| Formula | Symmetry | Case | Functional | Remark | Result |
|---|---|---|---|---|---|
| amorphous SiO₂/HfO₂ interface modified by an oxide layer of 50 at.% Cs and 50 at.% Nb on a cation basis | - | - | ML-r2SCAN | a learned potential made the glass; this method failed a lab check; the HfO2 is largely crystalline | threshold shift -1.214 V |
| monolayer SnS on Ti(0001) | - | - | ML-r2SCAN+rVV10 | - | unrelaxed work of separation 4.99 J/m² |
| C₂₄H₁₈N₆Se₂ | P1̄ | - | ML-r2SCAN+rVV10 | - | predicted band gap 2.18 eV |
| Ca2LaIn5Ag6 | P2221 | - | ML-r2SCAN | - | predicted band gap 0.00 eV |
| Fm-3m LaTe(100) on F-43m CdSe(110) | - | - | ML-r2SCAN+rVV10 with HSE06 band edges | this method failed a lab check | electron barrier -0.34 eV |
| ScB₉N | R3̄m | - | an ML model of the bands' velocities (r2SCAN, with PBEsol's spin-orbit correction) | - | plasma energy in r2SCAN 2.50 eV |
| C₆H₁₂O₄S | P2₁ | - | ML-r2SCAN+rVV10 | - | predicted band gap 5.11 eV |
| amorphous niobium germanium oxide (Nb₀.₅Ge₀.₅O₂.₂₅) | - | - | ML-r2SCAN+rVV10 | a learned potential made the glass | Young's modulus 55 GPa |
| Sn₂OBr₂ | C2/m | V_Sn migration, ion charge: 3, path: the easiest | ML-HSE06 on a learned potential's paths | - | migration barrier 0.71 eV |
| Be₄Sm₃LaO₁₀(110) slab | P1 | - | ML-r2SCAN | - | surface energy 1.30 J/m² |
| ScMgPd6 | I4/m | - | ML-r2SCAN | - | predicted band gap 0.00 eV |
| Ti(0001) on KBr(001) (rock salt structure) | - | - | ML-r2SCAN+rVV10 with HSE06 band edges | - | electron barrier 0.92 eV |
| AlGaCdS₄(103) slab | I4̄ | - | ML-r2SCAN | - | surface energy 0.64 J/m² |
| Pt₄Sn₅Cu₆Sc₁₀ | P2 | - | ML-r2SCAN | - | plasma frequency 1.98 eV |
| strontium monoxide | Fm3̄m | O-site P | ML-r2SCAN with HSE06 band edges | further charges may be stable | transition level above valence band (0/-1) 2.81 eV |
| Cu₅TlO₃(0001) slab | P3̄m1 | - | ML-r2SCAN+U | - | surface energy 0.20 J/m² |